Neural-network predictions:

Calculations on Ca2CoTeO6 (space group #14) with ML-r2SCAN+U and HSE06 yield an electronic dielectric constant of 3.77.

With ML-r²SCAN, we obtain for a (001)-oriented surface of silver tin telluride Ag6SnTe4 (space group #42) a r²SCAN ΔE_ads(H) of 0.76 eV.

Calculations on a neutral yttrium monovacancy in yttrium silver silicide Y2AgSi3 (space group #191) (in the yttrium-rich limit) with ML-r²SCAN yield a defect formation energy of 3.70 eV.

Calculations on ordered AlAs0.25P0.75 (space group #215) with ML-r²SCAN yield an average linear thermal expansion coefficient at 300 K of 3.7 ppm/°C.

Calculations on amorphous Si85B9In6 oxide with ML-r2SCAN+rVV10 (remark: a learned potential made the glass) yield a material density of 2.41 g/cm3.

With ML-r2SCAN+rVV10 with HSE06 band edges, we obtain for monolayer α-In2Se3 (tetrahedral In down) on NiTe2 (remark: this method failed a lab check) an electron Schottky barrier of 0.60 eV.

With ML-r²SCAN, we obtain for a (1-22)-oriented surface of niobium oxide Nb6O (space group #2) a work function of 4.18 eV.

With ML-r2SCAN+rVV10, we obtain for LiGaAs2SeS (space group #155) an incompressibility of 34.7 GPa.

Calculations on a (011)-oriented surface of scandium rhodium germanide Sc4Rh3Ge (space group #47) with ML-r2SCAN+rVV10 yield a surface energy per unit area of 1.78 J/m2.

Calculations on the Lu2HgSiO6 (131) surface (space group #15) (from the bulk band edges) with ML-r²SCAN yield an ionization energy of 6.68 eV.

Calculations on a (0001)-oriented surface of barium zirconium iridium oxide Ba4ZrIr2O12 (space group #166) with ML-r²SCAN yield an ionization energy of 4.29 eV.

Calculations on amorphous HfSiOxNy (Hf:Si = 52:48, O:N = 80:20) with ML-r2SCAN+rVV10 (remark: a learned potential made the glass) yield a Young's modulus E of 123 GPa.

Calculations on the cadmium magnesium selenide CdMg2Se3 (space group #43) with ML-HSE yield an estimated band gap of 2.89 eV.

Calculations on MnAg4Au5 intermetallic (space group #123) with ML-r²SCAN yield an estimated band gap of 0.00 eV.

With ML-r2SCAN+rVV10, we obtain for Sr2TiO4(001) with a MgO(100) overlayer (remark: this method failed a lab check) a separation work of 0.68 J/m2.

With ML-r²SCAN, we obtain for an amorphous SiO2–HfO2 dielectric stack whose Nb–Sm–O interlayer contains 10.9×10¹⁴ cations per square centimetre (50% Nb and 50% Sm) (remark: a learned potential made the glass; this method failed a lab check; the HfO2 is largely crystalline) a Vth shift of -0.253 V.

Calculations on Ta4CN (space group #116) with ML-r²SCAN yield a shear modulus of elasticity of 134 GPa.

Calculations on amorphous Co49B45Ta6 with ML-r²SCAN (remark: a learned potential made the glass) yield a formation energy of -0.10 eV per atom.

Calculations on the MnAsPAu2O8 (010) surface (space group #15) with ML-r2SCAN+U yield an ionization energy of 6.80 eV.

With ML-r2SCAN+rVV10, we obtain for MgTl2Sn4SeS7 (space group #164) an estimated band gap of 0.03 eV.

With ML-r²SCAN, we obtain for a (010)-oriented surface of tungsten telluride WTe2 (space group #12) a surface energy per unit area of 0.20 J/m2.

Calculations on Hf2Si(101) with a WB2(10-12) overlayer with ML-r2SCAN+rVV10 (remark: this method failed a lab check) yield a separation work of 4.15 J/m2.

With ML-r²SCAN, we obtain for the VSbO4 (101) surface (space group #11) an ionization energy of 6.73 eV.

Calculations on CaHBr(001) with a Mo5Si3(100) overlayer with ML-r2SCAN+rVV10 (remark: this method failed a lab check) yield a separation work of 0.59 J/m2.